Values estimated by a neural network for materials that may not exist (not simulated directly):

| formula | space group | case | functional | remark | result |
|---|---|---|---|---|---|
| Ag6Bi4S9 | P1, no. 1 | - | ML-DFT-r2SCAN | - | optical dielectric constant calculated with r2SCAN 11 |
| NaSn2(AsO4)3 | R-3c | - | ML-DFT-HSE06 | - | predicted electronic band gap 4.2 eV |
| NaAlO2 | Cm, no. 8 | fluorine incorporated on the oxygen sublattice (FO), in the growth regime where the defect forms most readily | ML-r2SCAN with HSE06 band edges | further charges may be stable | formation energy with the Fermi level at midgap -0.2 eV |
| Ca2Ru3Si5 | Ibam, no. 72 | neutral ruthenium-site vacancy (VRu), Ru-rich chemical potentials | ML-DFT-r2SCAN | - | energy of formation 2.5 eV |
| Nb4Si | P4/nbm, no. 125 | - | ML-DFT-r2SCAN | - | predicted electronic band gap 0.0 eV |
| MgCrNi2P2O11 | P-1 | - | ML-r2SCAN+U | - | predicted electronic band gap 0.5 eV |
| Hg2SnSiAs4 | I-4, no. 82 | - | ML-r2SCAN+rVV10 | - | predicted electronic band gap 0.0 eV |
| SrAl2Si2 (104) surface | I4/mmm, no. 139 | - | ML-DFT-PBEsol | - | work function 3.6 eV |
| Sc | P63/mmc, no. 194 | dilute Sn impurity | ML-DFT-r2SCAN | - | enthalpy of solution from the pure element -1.8 eV |
| Pd(001) bonded to GaN(11−20) (wurtzite type) | - | - | ML-r2SCAN+rVV10 | this method failed a lab check | work of separation 2.3 J m⁻² |
| SrSc2O4 | P2/m, no. 10 | - | an ML model of an optimally tuned hybrid | - | predicted electronic band gap 5.8 eV |
| Th3Zn2Cd2NiHg | R3m, no. 160 | - | ML-r2SCAN+rVV10 | - | bulk modulus K 89 GPa |
| Sr2NdMoO6 (01-1) surface | P-1, no. 2 | from the bulk band edges | ML-r2SCAN+U | 4f levels left out | ionization potential (IP) 4.0 eV |
| AlNb12In3 | Pmmm | (110) surface | ML-DFT-r2SCAN | - | surface formation energy 2.1 J m⁻² |
| Cs7Ba7AuI22 | R-3 | - | ML-DFT-r2SCAN | - | bulk modulus K 12 GPa |
| amorphous Hf45Ti41Mo8W6 | - | - | ML-DFT-r2SCAN | a learned potential made the glass | density 10.4 g cm⁻³ |
| YHf3Rh4 (0001) surface | R-3m, no. 166 | - | ML-RPBE | - | DFT (RPBE) adsorption energy for S* -2.6 eV |
| Ti4FeRh | P4/mmm | - | ML-DFT-r2SCAN | - | ΔEf -0.4 eV atom⁻¹ |
| Ba2CaY3Si2Ge4 | P-4m2, no. 115 | - | ML-DFT-r2SCAN | - | bulk modulus K 56 GPa |
| Nd2O2Se(01-11) on top of Rb2O(111) | - | - | ML-r2SCAN+rVV10 with HSE06 band edges | 4f levels left out | hole barrier from the film into the substrate -1.7 eV |
| SrZn4S5 | Fdd2, no. 43 | - | ML-DFT-HSE06 | - | predicted electronic band gap 3.2 eV |
| PbSn3Se4 (110) surface | Pm-3m, no. 221 | - | ML-r2SCAN+rVV10 | - | surface formation energy 0.4 J m⁻² |
| a-W74C18O8 (density 2.239 g/cm³) | - | - | ML-DFT-r2SCAN | a learned potential made the glass | static relative permittivity εr 17 |
| Ba2MgGe2O7 | P-421m | Au on Mg's site, in the growth that favours it most | ML-r2SCAN with HSE06 band edges | further charges may be stable | formation energy with the Fermi level at midgap 1.7 eV |